# Properties predicted by machine learning for known or invented materials (not first-principles results)

With ML-r²SCANh, we obtain for BeZnSi2P4 (I-4) a static dielectric constant ε_0 of 10.1. Calculations on Ho2CaGeO6 (Pmc21) with ML-HSE06 yield a static dielectric constant ε_0 of 14.4. With ML-r²SCAN+rVV10, we obtain for ThCu2Ca2Se5 (#12) a direction-averaged phonon thermal conductivity of the isotopically pure crystal at 300 K from the Boltzmann transport equation with r2SCAN of 1.47 W/m·K. With ML-r²SCAN, we obtain for VBiSiO6 (#1) an optical dielectric constant calculated with r2SCAN of 4.23.